Machine-learning estimates, not calculations

Th(110) (Fm$\bar{3}$m) grown on SrBiO$_{3}$(010) (P2$_{1}$/c) by ML-predicted r2SCAN+rVV10 (remark: this method failed a lab check: work of separation) => work of separation per unit area 4.6 J/m2
TiH$_{2}$(101) (I4/mmm) grown on ScAl$_{3}$(100) (Pm$\bar{3}$m) by ML-predicted r2SCAN+rVV10 => work of separation per unit area 1.98 J/m2
DyH$_{2}$(111) (Fm$\bar{3}$m) grown on HgIn(01$\bar{1}$2) (R$\bar{3}$m) by ML-predicted r2SCAN+rVV10 => work of separation per unit area 1.49 J/m2
Fm-3m Rh2P(100) on I4/mcm Cr5B3(101) by ML-predicted r2SCAN+rVV10 => work of separation per unit area 5.45 J/m2
P63/mmc Nb2AlC(0001) on F-43m AlAs(110) by ML-predicted r2SCAN+rVV10 (remark: this method failed a lab check: work of separation) => work of separation per unit area 2.88 J/m2
RuO$_{2}$(101) (P4$_{2}$/mnm) grown on Ag$_{2}$GeO$_{3}$(010) (P2$_{1}$2$_{1}$2$_{1}$) by ML-predicted r2SCAN+rVV10 (remark: this method failed a lab check: work of separation) => work of separation per unit area 1.7 J/m2
Ge$_{3}$N$_{4}$(10$\bar{1}$0) (P31c) grown on CuAlO$_{2}$(01$\bar{1}$2) (R$\bar{3}$m) by ML-predicted r2SCAN+rVV10 => work of separation per unit area 1.39 J/m2
Si$_{2}$CN$_{4}$(100) (Aea2) grown on ZrSe$_{2}$(0001) (P$\bar{3}$m1) by ML-predicted r2SCAN+rVV10 => work of separation per unit area 0.31 J/m2